Formula  Method  Remark  n-type Schottky barrier height [eV]
cubic ScAl3(111) on top of rhombohedral RbLaSe2(10-14), fit 2  ML-r²SCAN+rVV10 with HSE06 band edges  this method failed a lab check  0.79
cubic LuS(100) on top of orthorhombic Sr2Si(100), fit 2  ML-r²SCAN+rVV10 with HSE06 band edges  this method failed a lab check  0.23